compound; space group; system; theory; migration barrier [eV]
CuZr2N3; R3m, #160; migration of the Zr vacancy, ion charge: 1, path: the easiest; ML-r2SCAN on a learned potential's paths; 2.08
CaCd3; Pm-3m; Cd migration by the vacancy mechanism, path: the easiest; ML-r2SCAN on a learned potential's paths; 0.37
CaLaCu3Si; Cmmm, #65; interstitial La (La_i) diffusion, path: the easiest; ML-r2SCAN on a learned potential's paths; 0.56
Al4V3Ge3O2; P4_132, #213; interstitial vanadium diffusion, path: the easiest; ML-r2SCAN on a learned potential's paths; 1.10
Ir; Fm-3m; Ir migration by the interstitial mechanism, path: the easiest; ML-r2SCAN on a learned potential's paths; 0.83
HfGa4C4; P-3m1; Ga migration by the vacancy mechanism, path: the easiest; ML-r2SCAN on a learned potential's paths; 1.29
B2S3; Cm, #8; migration of the B vacancy, ion charge: 2, path: the easiest; ML-r2SCAN+rVV10 on a learned potential's paths; 1.24
NbP2; P2_1/c, #14; migration of the Nb vacancy, path: the easiest; ML-r2SCAN on a learned potential's paths; 3.12
Ga4Ti3O12; C2/m, #12; migration of the O vacancy, ion charge: -2, path: the easiest; ML-r2SCAN on a learned potential's paths; 0.85
Ga4S3; R-3m, #166; interstitial Ga (Ga_i) diffusion, path: the easiest; ML-r2SCAN+rVV10 on a learned potential's paths; 0.42
BaGeB4Mo2SO18; P-1; Ba migration by the vacancy mechanism, charge: 2, path: the easiest; ML-r2SCAN on a learned potential's paths; 2.11
La3CuSiSe7; P6_3, #173; migration of the Cu vacancy, ion charge: 1, path: the easiest; ML-r2SCAN+rVV10 on a learned potential's paths; 0.55
Y2Ge2O7; Fd-3m, #227; interstitial O (O_i) diffusion, path: the easiest; ML-HSE06 on a learned potential's paths; 0.98
Ti6SnPbO16; P2; O migration by the vacancy mechanism, charge: -2, path: the easiest; ML-r2SCAN on a learned potential's paths; 1.20
RhAlSi; P2_1/m, #11; interstitial Rh (Rh_i) diffusion, path: the easiest; ML-r2SCAN on a learned potential's paths; 0.98
GeSeS; Pnna, #52; interstitial Se (Se_i) diffusion, ion charge: 1, path: the easiest; ML-r2SCAN on a learned potential's paths; 0.54
K2RhAgH6; P-3m1, #164; interstitial K (K_i) diffusion, path: the easiest; ML-r2SCAN on a learned potential's paths; 0.48
MgCd7Se8; F-43m, #216; interstitial Mg (Mg_i) diffusion, ion charge: 2, path: the easiest; ML-HSE06 on a learned potential's paths; 0.93
TlIn5Se6; P2_1/m, #11; interstitial Se (Se_i) diffusion, path: the easiest; ML-r2SCAN+rVV10 on a learned potential's paths; 1.04
K3LuSb2O6; P-3m1, #164; migration of the O vacancy, ion charge: -2, path: the easiest; ML-r2SCAN on a learned potential's paths; 0.76
Ba2Cu2Al; Immm, #71; migration of the Cu vacancy, path: the easiest; ML-r2SCAN on a learned potential's paths; 0.87
YRhC2; P4_1, #76; migration of the Y vacancy, path: the easiest; ML-r2SCAN on a learned potential's paths; 2.01
HgCd4Te5; R3m, #160; interstitial Hg (Hg_i) diffusion, ion charge: 1, path: the easiest; ML-HSE06 on a learned potential's paths; 0.54
Pd3Si2S6; R-3m, #166; migration of the Pd vacancy, ion charge: 2, path: the easiest; ML-HSE06 on a learned potential's paths; 1.29